Surrogate-model predictions

{"formula": "monoclinic ZrO2", "sg": "No. 14", "case": "nearest-neighbor Co_i–Cd_Zr pair", "xc": "surrogate hybrid DFT (HSE06)", "association energy (positive means attraction) for (Cd_Zr–Co_i)^••• formed from Cd_Zr^× + Co_i^••• [eV]": 0.74}
{"formula": "ferroelectric orthorhombic HfO2", "case": "nearest-neighbor Lu_Hf–La_Hf pair", "xc": "ML-predicted hybrid DFT (HSE06)", "remark": "shallow levels aren't counted", "(2-/0) CTL above the VBM [eV]": 1.09}
{"formula": "diamond cubic Si", "sg": "Fd-3m", "case": "interstitial Li next to interstitial Na", "xc": "estimated hybrid DFT (HSE06)", "remark": "shallow levels aren't counted", "(0/2+) CTL above the VBM [eV]": 0.98}
{"formula": "α-quartz GeO2", "sg": "No. 152", "case": "boron interstitial migration, +1 charge state", "xc": "ML-predicted DFT (r2SCAN)", "migration barrier [eV]": 1.81}
{"formula": "wurtzite BeO", "sg": "P63mc", "case": "P on Be's site next to interstitial Co", "xc": "ML-estimated hybrid DFT (HSE06)", "association energy (positive means attraction) for (P_Be–Co_i)^••••• formed from P_Be^••• + Co_i^•• [eV]": -3.37}
{"formula": "Mg1 O1", "case": "nearest-neighbor Li_i–I_O pair", "xc": "ML-hybrid DFT (HSE06)", "association energy (positive means attraction) for (I_O–Li_i)^× formed from I_O′ + Li_i^• [eV]": 0.9}
{"formula": "4H-SiC", "case": "nearest-neighbor Te_Si–O_Si pair", "xc": "ML-estimated hybrid DFT (HSE06)", "association energy (positive means attraction) for (O_Si–Te_Si)′ formed from O_Si′ + Te_Si^× [eV]": 1.84}
{"formula": "h-BN", "sg": "No. 194", "case": "nearest-neighbor In_B–Ag_B pair", "xc": "ML-hybrid DFT (HSE06)", "association energy (positive means attraction) for (Ag_B–In_B)^× formed from Ag_B^× + In_B^× [eV]": 1.1}
{"formula": "β-Ga2O3", "case": "interstitial vanadium adjacent to carbon on the oxygen site", "xc": "ML-predicted hybrid DFT (HSE06)", "association energy (positive means attraction) for neutral pair from neutral constituents [eV]": 2.2}
{"formula": "sapphire (Al2O3)", "case": "nearest-neighbor Si_Al–Mo_Al pair", "xc": "surrogate hybrid DFT (HSE06)", "association energy (positive means attraction) for (Mo_Al–Si_Al)′′′′ formed from Mo_Al′′ + Si_Al′′ [eV]": 0.54}
{"formula": "wurtzite ZnO", "sg": "P63mc", "case": "C on O's site next to F on O's site", "xc": "estimated hybrid DFT (HSE06)", "association energy (positive means attraction) for (C_O–F_O)^× formed from C_O′ + F_O^• [eV]": 0.63}
{"formula": "bixbyite In2O3", "case": "nearest-neighbor Ge_In–Be_In pair", "xc": "estimated hybrid DFT (HSE06)", "association energy (positive means attraction) for Fermi level at the host's own trapped hole's level [eV]": -0.49}
{"formula": "2H-MoS2", "case": "nearest-neighbor Se_S–F_S pair", "xc": "ML-predicted hybrid DFT (HSE06)", "association energy (positive means attraction) for (F_S–Se_S)′ formed from F_S′ + Se_S^× [eV]": 0.11}
{"formula": "CuAu-type InGaAs2", "case": "nearest-neighbor H_i–Ta_In pair, an ordered alloy", "xc": "ML-predicted hybrid DFT (HSE06)", "association energy (positive means attraction) for (Ta_In–H_i)^• formed from Ta_In^× + H_i^• [eV]": 0.36}
{"formula": "Hf1 O4 Zr1", "sg": "No. 7", "case": "nearest-neighbor In_Zr–Al_Zr pair, an ordered alloy", "xc": "ML-estimated hybrid DFT (HSE06)", "remark": "shallow levels aren't counted", "(2-/0) CTL above the VBM [eV]": 1.46}
{"formula": "hexagonal La2O3", "sg": "P-3m1", "case": "interstitial Fe next to interstitial O", "xc": "surrogate hybrid DFT (HSE06)", "remark": "shallow levels aren't counted", "(2-/-) CTL above the VBM [eV]": 3.75}